Estimates for ideal, clean interfaces

We ran surrogate r2SCAN+rVV10 on Cmcm ZrSi2(010) on Fd-3m Fe3O4(100) and found that its work of separation is 2.58 J/m².